A fitted model's guesses for real and hypothetical materials (not calculations):

[ML-r²SCAN+D3] a-Ge0.45Te0.16Se0.39 (remark: a learned potential made the glass): ΔEf = -0.08 eV/atom
[ML-r2SCAN meta-GGA] Ni0.59Mo0.29Ti0.09Zr0.03 metallic glass (remark: a learned potential made the glass; the modulus is about 15% above a fully relaxed glass's): Young's modulus (Y) = 143 GPa
[ML-HSE06 on a learned potential's paths] BaC6O3NH2Cl2 [P-1], Vac_Ba migration, ion charge: 1, path: the easiest: migration energy barrier = 1.24 eV
[ML-r²SCAN+D3] a-Ge0.03Sb0.13Te0.64Se0.2 (remark: a learned potential made the glass): ΔEf = 0.03 eV/atom
[ML-HSE06 hybrid DFT] WSeS [P-3m1], tungsten vacancy defect (remark: further charges may be stable): acceptor ionization energy (0/-) = 0.48 eV
[ML-r2SCAN meta-GGA] MnRh4AgHg(116) surface [I-4m2]: surface formation energy = 1.49 J m-2
[an ML model of a dielectric-dependent hybrid + SOC] NaTaO3/YScO3 on La0.5Bi0.5Al0.5Sc0.5O3(001) (remark: this method failed a lab check): valence band discontinuity ΔEv (positive if higher in NaTaO3) = -0.28 eV
[ML-r2SCAN meta-GGA] La8Ti8O23 [Pm]: bulk modulus B0 = 163 GPa
[ML-HSE06 hybrid DFT] Sn2InTe [P4/mmm]: estimated band gap = 0.00 eV
[ML-GW (G0W0@r²SCAN)] Mn2VBiO6 [R3]: estimated band gap = 1.56 eV
[an ML model of a dielectric-dependent hybrid + SOC] junction between SrSnO3 and Ba0.5Ca0.5ZrO3, pseudomorphic on K0.5Ag0.5TaO3(001) (remark: this method failed a lab check): valence band discontinuity ΔEv (positive if higher in SrSnO3) = -0.29 eV
[ML-HSE06 hybrid DFT] Sr3LiAlAs2Se2 [P2/m], neutral selenium vacancy defect, Se-rich: defect formation enthalpy ΔHf = 5.03 eV
[ML-r2SCAN meta-GGA] Sc3Ge9Sb2As6S4 [P3m1]: estimated band gap = 0.00 eV
[ML-r2SCAN meta-GGA] Li2RuIr3(21-30) surface [P63/mmc]: work function φ = 4.07 eV
[ML-r2SCAN meta-GGA] W3Ru/a-SiO2 gate stack (remark: a learned potential made the glass; this method failed a lab check): effective gate work function φm,eff = 4.24 eV
[ML-r²SCAN+rVV10] amorphous Zr41Ti32La27 oxide (remark: a learned potential made the glass): density (d) = 5.29 g/cm^3